A fitted model's guesses (not calculations):

## LaCsO₂ (R3̄m)
ML-PBEsol+U results
remark: without LO-TO splitting
top optical phonon: 406 cm-1

## Ba4LiAuO6 (Cmcm)
ML-DFT (r2SCAN) results
remark: without LO-TO splitting
top optical phonon: 595 cm-1

## ordered ZnIn₀.₅Al₁.₅Se₄ (C2)
ML-DFT (r2SCAN) results
remark: without LO-TO splitting
top optical phonon: 384 cm-1

## Al₂H₃As₃O₉ (P6₃/m)
ML-DFT (r2SCAN) results
remark: without LO-TO splitting
top optical phonon: 2835 cm-1